Estimated by a model fitted to DFT

ML-r2SCAN gives the +2 state of interstitial S atoms in GaAs (F-43m) (zinc-blende) a kinetic barrier to long-range diffusion of 1.25 eV.